ML-HSE06 hybrid DFT predicts that O vacancy in Mo2OS3 (P3m1) (remark: further charges may be stable) has an ε(-1/0) − E$_{v}$ of 1.1 eV.

ML-HSE06 hybrid DFT predicts that F incorporated on the Se sublattice in NiBaSe$_{2}$ (Cmcm) (remark: further charges may be stable) has an ε(-1/0) − E$_{v}$ of 1.0 eV.

ML-HSE06 hybrid DFT gives Mo incorporated on the P sublattice in Sn$_{2}$Ag$_{3}$Si$_{3}$P$_{6}$ (I$\bar{4}$3m) (remark: further charges may be stable) an ε(-1/0) − E$_{v}$ of 0.2 eV.

ML-r²SCAN+rVV10 with HSE06 band edges gives Cl incorporated on the S sublattice in NbAg$_{3}$S$_{4}$ (P$\bar{4}$3m) (remark: further charges may be stable) an ε(-1/0) − E$_{v}$ of 2.0 eV.